Surrogate-model predictions

Q: What does surrogate r2SCAN+rVV10 give for I4/mmm TiGa3(001) on F-43m YPtSb(110) (remark: this method failed a lab check: work of separation)?
A: The work of separation is 2.15 J/m^2.

Q: What does surrogate r2SCAN+rVV10 give for the TiAl₃(101) (I4/mmm)/Sr₂NI(101̄4) (R3̄m) interface (remark: this method failed a lab check: work of separation)?
A: The work of separation is 1.36 J/m^2.